Machine-learning estimates, not calculations

Pm-3m BaMoO3(100) on P21/c MoO2(010) by ML-predicted r2SCAN+rVV10 → work per unit area to separate the interface into two free surfaces 1.85 J/m2
I4/mmm Mn3Ga(001) on P63/mmc Nb2AlC(0001) by ML-predicted r2SCAN+rVV10 → work per unit area to separate the interface into two free surfaces 4.32 J/m2
B2 ThTe(110) on hexagonal AuSn(0001) by ML-predicted r2SCAN+rVV10 → work per unit area to separate the interface into two free surfaces 2.01 J/m2
F-43m ScAuSn(110) on Pnma PrScO3(001) by ML-predicted r2SCAN+rVV10 → work per unit area to separate the interface into two free surfaces 1.72 J/m2